Estimates for ideal, clean interfaces

MnIr(112) [P4/mmm]/SrRuO3(010) [Pnma] | ML-estimated r2SCAN+rVV10 | separation work: 3.59 J m-2